Approximate values from a learned model for known or invented materials (not calculations)

Ca(111) on top of LaScO3(100) (orthorhombic perovskite type) / ML-r2SCAN+rVV10 with HSE06 band edges / electron barrier height: 1.25 eV
cubic Au4Ni (Im-3m) / ML-r²SCAN / G: 26.4 GPa
amorphous Al49Y28Ta23 oxide / ML-r2SCAN+rVV10 (remark: a learned potential made the glass) / mass density (ρ): 5.31 g/cm^3
orthorhombic NdCs3Cl6 (Pbcm), (100) face / ML-r2SCAN+rVV10 / surface energy per unit area: 0.25 J m-2
triclinic ZrMg4N4 (P-1), cobalt-for-magnesium substitution (CoMg) / ML-HSE06 (remark: further charges may be stable) / (0/-) acceptor level above the valence band: 2.35 eV
triclinic Ba4TlBMo2O12 (P-1) / ML-HSE06 / predicted band-gap energy: 3.33 eV
rhombohedral Cd6AlGe2B3Se15 (R3) / ML-r²SCAN / low-frequency dielectric constant: 10.6
solid solution of selenium in copper at a temperature of 800 K / ML-r²SCAN / GB segregation free energy: -0.79 eV
triclinic Ni2In3BaN2 (P-1), (001) face / ML-r²SCAN / surface energy per unit area: 0.54 J m-2
BiSc0.25Al0.75O3/LaAlO3 heterojunction (substrate: BaTiO3(001)) / an ML model of a dielectric-dependent hybrid with spin–orbit coupling (remark: this method failed a lab check) / valence band step from LaAlO3 to BiAl0.75Sc0.25O3: 0.65 eV
cubic Zn2PdHf (F-43m) / ML-r²SCAN / predicted band-gap energy: 0.00 eV
LiLaYBe4N5 (P-1) / ML-r²SCAN / predicted band-gap energy: 1.98 eV
orthorhombic ZrK2Se3 (Cmc2_1), barium-for-potassium substitution (BaK), at the allowed chemical potentials that minimize its formation energy / ML-r2SCAN+rVV10 with HSE06 band edges (remark: further charges may be stable) / defect formation enthalpy with the Fermi energy at midgap: -0.32 eV
tetragonal Pt3Fe (I4/mmm), (112) face / ML-r²SCAN / surface energy per unit area: 1.81 J m-2
glassy Si–P–H (81 at.% Si, 3 at.% P and 16 at.% H, mass density 2.188 g cm⁻³) / ML-r2SCAN+rVV10 (remark: a learned potential made the glass) / energy of formation: 0.24 eV/atom
triclinic Sr2Sb2O7 (P-1) / ML-HSE06 (remark: without LO-TO splitting) / highest Γ-point phonon frequency: 802 cm^-1